Estimates for ideal, clean interfaces

LaCrO3(100) [Pnma] with a Pd4S(100) [P-421c] overlayer
functional: surrogate r2SCAN+rVV10
remark: this method failed a lab check: work of separation
work of interfacial separation: 1.66 J/m²

LaCrO3(100) [Pnma] with a ZrB2(0001) [P6/mmm] overlayer
functional: surrogate r2SCAN+rVV10
remark: this method failed a lab check: work of separation
work of interfacial separation: 3.46 J/m²

SrNbO3(101) [Pnma] with a Ba3SnO(100) [Pm-3m] overlayer
functional: surrogate r2SCAN+rVV10
work of interfacial separation: 2.25 J/m²

Cu3Au(111) on a LaInO3(010) substrate
functional: surrogate r2SCAN+rVV10
remark: this method failed a lab check: a work of adhesion's change between two substrates
work of separation (WoS): 1.89 J/m²

Ca(001) on a CaCO3(10−14) substrate
functional: surrogate r2SCAN+rVV10
remark: this method failed a lab check: a work of adhesion's change between two substrates
work of separation (WoS): 0.85 J/m²

Pm-3n Nb3Pt(110) on Immm Nb3B4(101)
functional: surrogate r2SCAN+rVV10
work of interfacial separation: 5.4 J/m²

NdSF(001) [P4/nmm] with a Pt3Ge2(001) [Pnma] overlayer
functional: surrogate r2SCAN+rVV10
remark: this method failed a lab check: work of separation
work of interfacial separation: 0.77 J/m²

W(110) [Im-3m] with a Tb(10-10) [P63/mmc] overlayer
functional: surrogate r2SCAN+rVV10
work of interfacial separation: 3.59 J/m²